Output of a DFT surrogate for real and hypothetical materials (not first-principles results)

a-AlPbOx (Al:Pb = 61:39) by ML-r²SCAN with HSE06's shift (remark: a learned potential made the glass; this method failed a lab check) => predicted Tauc gap 3.51 eV
LaCu9Zn4(10-10) surface (space group R3c) by ML-DFT (r2SCAN) => surface energy 1.40 J/m²